W3Pt13 intermetallic in Pm-3m, No. 221, (111) facet; an ML model of the study of adsorption in HSE06+D4 (starting from r2SCAN's structures); COOH adsorption energy (HSE06+D4): -1.84 eV
titanium niobium carbide Ti3NbC4 in Pm-3m, No. 221, (111) facet; an ML model of the study of adsorption in HSE06 (starting from r2SCAN's structures); HSE06 ΔE_ads(N): -1.29 eV
Er2CoGe2 in C2/m, (11-1) surface; ML-RPBE; RPBE-calculated hydrogen adsorption energy ΔE_H*: -0.58 eV
rubidium chromium selenide RbCr6Se8 in P-3, No. 147, (10-10) facet; an ML model of the study of adsorption in HSE06 (starting from r2SCAN's structures); HSE06 ΔE_ads(F): -0.99 eV